Approximate values from a learned model.

Calculations on the tetragonal Ti5Si4 (100)/trigonal SrMg2Bi2 (0001) contact with ML-r2SCAN+rVV10 with HSE06 band edges (remark: this method failed a lab check) yield a barrier height ΦBn of 0.5 eV.

Calculations on the cubic TbAs (100)/cubic IrP3 (110) contact with ML-r2SCAN+rVV10 with HSE06 band edges (remark: this method failed a lab check; 4f levels left out) yield a barrier height ΦBn of 1.0 eV.

With ML-r2SCAN+rVV10 with HSE06 band edges, we obtain for the rhombohedral PtCoO2 (01-12)/rhombohedral Bi2Te2S (0001) contact (remark: this method failed a lab check) a barrier height ΦBn of -0.6 eV.

Calculations on Fd-3m ZrMo2(110) on P63/mmc Na3Sb(0001) with ML-r2SCAN+rVV10 with HSE06 band edges (remark: this method failed a lab check) yield a barrier height ΦBn of -0.3 eV.